RT ML-estimated high-frequency permittivity of Al1.8Cr0.2O3: 3.08
RT ML-estimated high-frequency permittivity of LaOPPb: 8.9